Learned estimates of DFT results for possibly hypothetical materials (not simulated directly).

Within ML-r2SCAN+rVV10 with HSE06 band edges, a Mg vacancy defect in Mg2SSe (space group I-42d) (in the growth limit that most favours this defect) (remark: further charges may be stable) is found to have a formation energy with Fermi level at valence band top (charge +2) of 1.02 eV.
Within ML-r2SCAN with HSE06 band edges, the N self-interstitial in Ca3InN3 (space group P6_3/m) (in the growth limit that most favours this defect) (remark: further charges may be stable) is found to have a formation energy with Fermi level at valence band top (charge +2) of 1.11 eV.
Within ML-r2SCAN with HSE06 band edges, a Mg-on-Zr antisite in MgS3Zr (space group R-3) (in the growth limit that most favours this defect) (remark: further charges may be stable) is found to have a formation energy with Fermi level at valence band top (charge +2) of 1.19 eV.
Within ML-r2SCAN with HSE06 band edges, Er on La's site in La12MoWO24 (space group P-1) (in the growth that favours it most) (remark: further charges may be stable) is found to have a formation energy with Fermi level at valence band top (charge +2) of -0.76 eV.